Surrogate-model predictions

Task: estimate the ML-predicted HSE06 result for interstitial Ga next to interstitial Ni in wurtzite GaN in P63mc.
Answer: pairing energy (positive if bound) for Fermi level at the conduction band minimum 0.82 eV

Q: What does ML-predicted HSE06 give for fluorine at the arsenic position neighboring carbon at the arsenic position (FAs–CAs) in cubic gallium monoarsenide?
A: The pairing energy (positive if bound) for neutral defects is 1.18 eV.

Q: What does ML-predicted HSE06 give for an interstitial manganese atom neighboring a vacancy (Mn<sub>i</sub>–V<sub>Si</sub>) in diamond cubic elemental silicon?
A: The pairing energy (positive if bound) for neutral defects is 3.11 eV.

Q: What does estimated HSE06 give for interstitial Cu next to interstitial O in alpha-quartz SiO2 in P3221?
A: The pairing energy (positive if bound) for (Cu<sub>i</sub>-O<sub>i</sub>)<sup>+2</sup> from Cu<sub>i</sub><sup>+2</sup> + O<sub>i</sub><sup>0</sup> is 0.51 eV.